Co4FeHf in #216 | ML-r2SCAN | bulk modulus 189 GPa